Predictions of a model fitted to DFT for known or invented materials (not first-principles results):

Sc2MnPO8 (P21/c); ML-r2SCAN+U shifted to the HSE06 gap; direct absorption edge (α = 10 μm⁻¹) 3.11 eV
V2O5 (C2/c); ML-r2SCAN meta-GGA; splitting of the top two valence bands 0.095 eV
Sr2Ag(HS3)2 (C2/m); ML-HSE06 hybrid DFT; refractive index n 2.57
Pt5Ga2Al (Pbam); ML-r2SCAN meta-GGA; longitudinal elastic wave velocity (vl) 4.21 km s⁻¹
ordered ScSb0.75As0.25 (Cmmm); ML-r2SCAN+rVV10; single-crystal elastic constant C66 34.0 GPa
PSe2H (P212121); ML-r2SCAN meta-GGA; hydrostatic piezoelectric strain coefficient (magnitude) 0.38 pC/N
Sr2Mn2NiO6 (P1); ML-r2SCAN+U; estimated volume deformation potential of the minimum direct band gap 1.24 eV
ZrBi2S2F6 (P1); ML-r2SCAN shifted to the HSE06 gap; birefringence at 589 nm 0.34
interface of Al0.875Ga0.125P0.6875Sb0.3125 with In0.125Al0.75Ga0.125P0.8125Sb0.1875, coherently strained to (001)-oriented GaAs; ML-HSE06 + SOC; estimated band gap Eg of Al0.875Ga0.125P0.6875Sb0.3125 1.44 eV
La6Pd2Sn (C2/m); ML-r2SCAN meta-GGA; 650 nm reflectance 60.4 %
ZnBeO2 (I-42d); ML-HSE06 hybrid DFT; sub-gap reflectivity R 0.088
HfZr6Y (Amm2); ML-r2SCAN meta-GGA; imaginary part of the dielectric function at 633 nm 28.3
Sr2PbPoO6 (C2); ML-r2SCAN meta-GGA; electron effective mass for density of states calculations 0.72 m_e
V7Nb3 (P21/m); ML-r2SCAN meta-GGA; energy of formation including the spin-orbit interaction 0.01 eV atom⁻¹
Cs3Na2KAs2 (P3m1); ML-r2SCAN+rVV10; mh (∥ ab) 2.98 m_e
BaPdAuZn (P42/m); ML-r2SCAN meta-GGA; universal anisotropy 0.56